Estimates, from a fitted model

# ML-estimated highest optical mode frequency [cm⁻¹]; ML-estimated enthalpy of formation [eV/atom]; ML-estimated bulk modulus B [GPa]
La$_{2.7}$Y$_{0.3}$AlN$_{0.92}$ 411, -0.86, 67
K$_{6}$FeCl$_{8}$ 226, -2.03, 19.8
FeP$_{2}$O$_{4}$ 1113, -1.93, 56
Sr$_{2}$CuSi$_{2}$O$_{7}$ 1041, -2.95, 99
Ba$_{0.7}$Sr$_{0.3}$Ti$_{0.98}$Sn$_{0.02}$O$_{3}$ 681, -3.43, 131
Sr11C2N10 1712, -0.81, 58
KAg0.94Sb0.06C2N2 2179, 0.03, 16.0
NbIrS4 430, -0.80, 60